| Compound | Symmetry | System | Theory | Remark | Transition level above valence band (+1/0) [eV] |
|---|---|---|---|---|---|
| WMoS4 | P-3m1 | F on S's site | ML-r2SCAN+rVV10 with HSE06 band edges | further charges may be stable | 0.48 |
| Cd4ZnS5 | R3m | S on Zn's site | ML-r2SCAN with HSE06 band edges | further charges may be stable | 0.61 |
| cubic perovskite strontium metasilicate | - | substitutional F on the O site | ML-DD-RSH-CAM | further charges may be stable | 6.13 |
| TbPO4 | I41/amd | Ga on Tb's site | ML-r2SCAN with HSE06 band edges | further charges may be stable; 4f levels left out | 0.73 |
| palladium(II) selenite | P2₁/m, no. 11 | substitutional As on the O site | ML-hybrid DFT (HSE06) | further charges may be stable | 0.74 |
| KLa(CO3)2 | C2/c | K on C's site | ML-r2SCAN with HSE06 band edges | further charges may be stable | 1.74 |
| Mg₂W₃O₈ | P6₃mc, no. 186 | Mn interstitial defect | ML-r2SCAN with HSE06 band edges | further charges may be stable | 2.49 |
| La₃Au₃Bi₄ | I-43d, no. 220 | substitutional Er on the Au site | ML-r2SCAN+rVV10 with HSE06 band edges | further charges may be stable; 4f levels left out | 0.58 |
| Sc(SeO₃)Cl | Pnma, no. 62 | substitutional F on the O site | ML-r2SCAN with HSE06 band edges | further charges may be stable | 2.78 |
| Al₂AsP | I-42d, no. 122 | substitutional O on the P site | ML-DD-RSH-CAM | further charges may be stable | 1.61 |
| Li4BeSi3C8 | P2 | interstitial W | ML-DFT (r2SCAN) | further charges may be stable | 1.49 |
| Li₄Ga₄Te₂Se₃S₃ | I-4m2, no. 119 | Ga monovacancy | ML-r2SCAN with HSE06 band edges | further charges may be stable | 0.66 |
| Cs2PtCl6 | Fm-3m | Cl vacancy | ML-hybrid DFT (HSE06) | further charges may be stable | 1.08 |
| CuAlO2 | P63/mmc | interstitial H | ML-hybrid DFT (HSE06) | further charges may be stable | 0.76 |
| yttrium oxytelluride | I4/mmm, no. 139 | O monovacancy | ML-hybrid DFT (HSE06) | further charges may be stable | 1.39 |
| Ag₂ZnGeSe₄ | I-42m, no. 121 | substitutional Cr on the Zn site | ML-r2SCAN with HSE06 band edges | further charges may be stable | 0.31 |
| HgSe | P3221 | La on Hg's site | ML-hybrid DFT (HSE06) | further charges may be stable | 1.43 |
| Y2Mg2O5 | Pnnm | Y vacancy | ML-DD-RSH-CAM | further charges may be stable | 1.80 |
| KSeO₂Cl | P2₁/m, no. 11 | O monovacancy | ML-hybrid DFT (HSE06) | further charges may be stable | 1.10 |
| SrMgP₃O₂N₅ | P2₁/c, no. 14 | substitutional C on the N site | ML-DD-RSH-CAM | further charges may be stable | 1.19 |
| MgAlF5 | C2221 | interstitial F | ML-hybrid DFT (HSE06) | further charges may be stable | 1.19 |
| indium monoarsenide | P6₃mc, no. 186 | interstitial In | ML-r2SCAN+rVV10 with HSE06 band edges | further charges may be stable | 0.42 |
| Ba3ZnPtO6 | R-3c | interstitial O | ML-hybrid DFT (HSE06) | further charges may be stable | 0.37 |
| MgMoO4 | P2/c | Ho on Mg's site | ML-DD-RSH-CAM | further charges may be stable; 4f levels left out | 3.97 |
| As2TeSeS | P21/m | Cl on S's site | ML-hybrid DFT (HSE06) | further charges may be stable | 0.85 |
| Ca₆GaN₅ | P6₃/mcm, no. 193 | substitutional Si on the Ga site | ML-r2SCAN with HSE06 band edges | further charges may be stable | 1.61 |
| Al₂H₇C₁₁N₁₃ | Cmcm, no. 63 | substitutional Co on the Al site | ML-hybrid DFT (HSE06) | further charges may be stable | 0.03 |
| ScSbSe₃ | P2₁/m, no. 11 | substitutional I on the Se site | ML-hybrid DFT (HSE06) | further charges may be stable | 1.02 |
| Ca₂TiSnPb₂O₁₀ | P-1, no. 2 | substitutional Tm on the Ca site | ML-r2SCAN with HSE06 band edges | further charges may be stable; 4f levels left out | 2.82 |
| Ga₄TiO₈ | C2/m, no. 12 | substitutional Si on the Ga site | ML-hybrid DFT (HSE06) | further charges may be stable | 3.67 |
| YSc₃O₆ | P2₁/m, no. 11 | substitutional Zr on the Y site | ML-r2SCAN with HSE06 band edges | further charges may be stable | 3.95 |
| HoCuW₂O₈ | P2, no. 3 | substitutional vanadium on the Ho site | ML-r2SCAN with HSE06 band edges | further charges may be stable; 4f levels left out | 0.55 |